# ML estimates for known or invented materials

We ran ML-r²SCAN on the tetragonal Ru2HoGe2 (101) surface (I4/mmm) and found that its work function is 4.39 eV.
When the trigonal Co3FeSi2 (10-13) surface (P-3m1) is calculated with ML-r²SCAN, the E_surf is 2.22 J m-2.
When monoclinic Ta32Mg15CaO96 (C2) is calculated with ML-r²SCAN, the enthalpy of formation is -3.15 eV per atom.
When Mg on the F site in rhombohedral Tl3F4 (R-3m) is calculated with ML-r2SCAN with HSE06 band edges (remark: further charges may be stable), the (0/−1) thermodynamic transition level above the valence band edge is 2.55 eV.
We ran ML-r2SCAN+rVV10 on the (0001) surface of Cs2Ba3SnSe6 (R-3m) and found that its valence band maximum below the vacuum level is 2.58 eV.
When the CaZrO3(001) (orthorhombic perovskite structure)/W(110) interface is calculated with ML-r2SCAN+rVV10 with HSE06 band edges, the Schottky barrier height for electrons is 1.39 eV.
We ran ML-r2SCAN+rVV10 on orthorhombic BiLa3Te6 (Cmc21) and found that its hole mass is 0.98 m₀.
We ran ML-r2SCAN+rVV10 on Wadsley–Roth Nb9O25P (I-4) and found that its enthalpy of formation is -2.91 eV per atom.
When LaInO3(100) on NbRuSb(110) is calculated with ML-r2SCAN+rVV10 with HSE06 band edges, the valence band offset (film relative to the substrate) is -2.92 eV.
When Al0.6875Ga0.3125P/In0.125Al0.125Ga0.75P on GaAs0.3125P0.6875(001) is calculated with ML-HSE06 + spin-orbit coupling (remark: this method failed a lab check), the valence band offset (first layer relative to the second layer) is -0.32 eV.
When Li on the Zn site in monoclinic ZnMg2S3 (Cc) (in the growth limit that most favours this defect) is calculated with ML-r2SCAN with HSE06 band edges (remark: further charges may be stable), the defect formation energy with E_F halfway between the VBM and CBM is 0.10 eV.
When Sn on the In site in rhombohedral In2S3 (R-3c) is calculated with ML-HSE06 (remark: further charges may be stable), the (+1/0) thermodynamic transition level above the valence band edge is 1.37 eV.
We ran ML-r²SCAN on the (11-20) surface of Lu3CuSiSe7 (P63) and found that its valence band maximum below the vacuum level is 4.75 eV.
When an AuCu3/CdS(0001) Schottky contact is calculated with ML-r2SCAN with HSE06 band edges (remark: this method failed a lab check), the Schottky barrier height for electrons is 0.40 eV.
When a film of HoInO3 on GaN is calculated with ML-r2SCAN with hybrid band edges (remark: a learned potential made the glass; this method failed a lab check; 4f levels left out), the CBO (barrier for electrons) is -0.54 eV.
When amorphous Si0.74Ta0.19Ti0.07O1.07N0.68 is calculated with ML-r²SCAN (remark: a learned potential made the glass), the formation energy is -2.10 eV per atom.